Estimates for ideal, clean interfaces

According to estimated r²SCAN+rVV10, NbAs(101) (I41md)/C(110) (Fd-3m) (remark: this method failed a lab check: work of separation) has a work of separation of 4.1 J/m².

According to estimated r²SCAN+rVV10, InTe(100) (Fm-3m)/BeO2H2(001) (P212121) (remark: this method failed a lab check: work of separation) has a work of separation of 0.43 J/m².

According to estimated r²SCAN+rVV10, CoGa3(111) (P42/mnm)/Al5C3N(0001) (P63/mmc) (remark: this method failed a lab check: work of separation) has a work of separation of 1.18 J/m².

At the estimated r²SCAN+rVV10 level, Fm-3m Ac(111) on F-43m InP(111)B (remark: this method failed a lab check: work of separation) shows a work of separation of 2.42 J/m².

According to estimated r²SCAN+rVV10, TiSi2(001) (Cmcm)/Na3AgO2(011) (Ibam) (remark: this method failed a lab check: work of separation) has a work of separation of 1.38 J/m².

At the estimated r²SCAN+rVV10 level, WP2(111) (Cmc21)/Ta2Ni(110) (I4/mcm) shows a work of separation of 4.49 J/m².

According to estimated r²SCAN+rVV10, InGaP2(100) (P-4m2) [zincblende (110)]/Sr2Ta2O7(010) (Cmcm) has a work of separation of 0.85 J/m².

According to estimated r²SCAN+rVV10, HfIr3(100) (Pm-3m)/YIr2(100) (Fd-3m) has a work of separation of 5.05 J/m².

According to estimated r²SCAN+rVV10, Hf(10-10) (P63/mmc)/InBi(102) (P4/nmm) has a work of separation of 2.25 J/m².

According to estimated r²SCAN+rVV10, TaSi2(0001) (P6422)/NbAs(001) (I41md) has a work of separation of 4.96 J/m².

At the estimated r²SCAN+rVV10 level, NbGe2(10-10) (P6222)/RbBr(110) (Fm-3m) (remark: this method failed a lab check: work of separation) shows a work of separation of 0.8 J/m².

According to estimated r²SCAN+rVV10, Bi2GeO5(110) (Cmc21)/WO3(001) (P4/nmm) has a work of separation of 0.34 J/m².